Rough figures, taken from calculations and perturbed at random.

Modelling the magnesium–vacancy pair moving on the titanium sublattice in rutile O<sub>2</sub>Ti (q=-6) (remark: 1 of the search's elastic bands or relaxations gave no result, which could hide a lower path; The guest and the vacancy have formal charges of one sign, so they may repel, and be kept together only by the definition) with approximate HSE06, one finds that the E<sub>mig</sub> for 3D diffusion is 0.7 eV.
Question: For titanium interstitial migration in bixbyite O<sub>3</sub>Sc<sub>2</sub> (q=+2, unpaired electrons: 2), what is the E<sub>mig</sub> for 3D diffusion in approximate r2SCAN? Answer: about 1.8 eV.
According to approximate r2SCAN, the E<sub>mig</sub> for 3D diffusion for hafnium interstitial migration in fluorite-type CaF<sub>2</sub> (q=+2, unpaired electrons: 2) equals 2.78 eV.
Based on approximate r2SCAN, the E<sub>mig</sub> for 3D diffusion for silicon interstitial migration in zinc blende AlAs (q=0) (remark: At the highest saddle the closed shell isn't the lowest electronic state; If the spin changes on the way, to 2 unpaired electrons, the barrier in r2SCAN could be as low as 0.52 eV) is estimated at 0.46 eV.
The approximate r2SCAN value of the E<sub>mig</sub> for 3D diffusion for the tungsten–vacancy pair moving on the nickel sublattice in fcc Ni is 1.78 eV.
For bromine interstitial migration in bixbyite O<sub>3</sub>Sc<sub>2</sub> (q=+1), the E<sub>mig</sub> for 3D diffusion at the approximate HSE06 level of theory is 2.08 eV.
Next is F migration by the interstitial mechanism in SiC (P63mc, 4H, charge +1), where approximate r2SCAN puts the (0 0 1) in-plane migration barrier at 1.5 eV.
Going by approximate HSE06, the migration energy along [0 0 1] for indium interstitial migration in α-quartz GeO<sub>2</sub> (q=+3) should be 0.2 eV.
For the migration energy along [0 0 1] for chromium interstitial migration in α-quartz O<sub>2</sub>Si (q=+2, unpaired electrons: 4), the approximate r2SCAN value is about 0.2 eV.
For chromium interstitial migration in β-N<sub>4</sub>Si<sub>3</sub> (q=+2, unpaired electrons: 4), the migration energy along [0 0 1] at the approximate HSE06 level of theory is about 0.1 eV.
Method: approximate HSE06; property: (0 0 1) in-plane migration barrier; structure: titanium interstitial migration in bulk 2H-MoS<sub>2</sub> (q=+2, unpaired electrons: 2) (remark: r2SCAN's barrier changed by -0.16 eV from the smaller supercell to the larger, so it may not be converged in the cell's size); value: 1.11 eV.
Method: approximate HSE06; property: E<sub>mig</sub> for 3D diffusion; structure: cobalt interstitial migration in bixbyite O<sub>3</sub>Sc<sub>2</sub> (q=+3) (remark: r2SCAN's barrier changed by -0.30 eV from the smaller supercell to the larger, so it may not be converged in the cell's size; At the highest saddle the closed shell isn't the lowest electronic state; If the spin changes on the way, to 2 unpaired electrons, the barrier in r2SCAN in the smaller cell could be as low as 2.16 eV; If the spin changes on the way, to 4 unpaired electrons, the barrier in r2SCAN could be as low as 2.07 eV; If the spin changes on the way, to 4 unpaired electrons, the barrier in HSE06 could be as low as 1.94 eV); value: 2.86 eV.
With approximate r2SCAN, the (0 0 1) in-plane migration barrier for ruthenium interstitial migration in 4H-CSi (q=+2) is 3.1 eV.
